Estimates, from a fitted model

# ML-estimated Young's modulus [GPa]; ML-estimated modulus of compression [GPa]
ZnZr0.7Ti0.3Pd2As2: 117, 120
Mn23Eu6: 98, 61
Nb4SnTe8: 84, 61
Co0.45Ru0.55Si: 281, 220
RhCr2C: 275, 240
C0.9975Co0.0025: 1139, 440
Ni16Ta6O7: 218, 220
InMn3O: 131, 90
Mn0.71Pd3.29: 155, 170
In2Rh [P2_1/c]: 128, 110
ZrTiTaNbPrC5: 353, 210
OsCrEuAs2 [I4/mmm]: 109, 69
CuMnN: 146, 120
Ti0.2Ta0.8C: 524, 330
Pr0.95Sr0.05B6: 262, 170
Zn3BN3: 138, 130
Pb0.5Fe1.5BO: 140, 120
NbZrMn: 131, 150
Co4C3: 252, 250
CuRe2Ba3O9: 122, 120
Sn2MgO5: 200, 160
Ru3P: 245, 270
Pt0.83Rh0.17: 195, 270
Be2Ge: 209, 100